These calculated values have been blurred a little, so none is exact

polar orthorhombic HfO2, La on the Hf sublattice in the first coordination shell of Zr on the Hf sublattice
functional: approximate HSE06
binding energy, neutral complex from neutral partners: 0.31 eV